Machine-learning estimates, not calculations

Formula  Theory  Remark  Work of separation [J/m²]
Ca3VN3(010) deposited on Cr2O3(0001)  estimated r2SCAN+rVV10  -  2.8
Fm-3m TbTe(100) on P-62m SrAs(10-10)  estimated r2SCAN+rVV10  this method failed a lab check: work of separation  0.9
Sr(111) on YAlO3(010) (orthorhombic perovskite structure)  estimated r2SCAN+rVV10  this method failed a lab check: a work of adhesion's change between two substrates  2.4
Ti(0001) deposited on SiC(111)B (F-43m)  estimated r2SCAN+rVV10  this method failed a lab check: work of separation  6.4
YF3(010) deposited on LiRhO2(0001)  estimated r2SCAN+rVV10  -  0.4
Pm-3m TiIr3(110) on Immm V3B4(001)  estimated r2SCAN+rVV10  -  5.3
tetragonal ZrO2(001) deposited on hexagonal GaN(11-20)  estimated r2SCAN+rVV10  -  1.3
Ni3Sn4(100) deposited on MoP(10-10)  estimated r2SCAN+rVV10  -  2.6
Zr(0001) on VN(110) (rock salt structure)  estimated r2SCAN+rVV10  this method has passed no lab check, and failed one on pairs that react  4.8
BaSiO3(001) deposited on La2Si2O7(001)  estimated r2SCAN+rVV10  -  1
Ta2B(211) deposited on BaZrN2(001)  estimated r2SCAN+rVV10  this method failed a lab check: work of separation  1.6
P42/mnm ZnF2(100) on I4mm BaSrTi2O6(100) [perovskite (110)]  estimated r2SCAN+rVV10  -  1.7